# Machine-learning estimates for possibly hypothetical materials

ML-r2SCAN+rVV10 shifted to the HSE06 gap gives C24H26N4O14Sn [#2] a double refraction at long wavelengths of 0.38. ML-r2SCAN+rVV10 shifted to the HSE06 gap gives Cl14NaNb3Se3Sn2 [#187] a double refraction at long wavelengths of 0.242.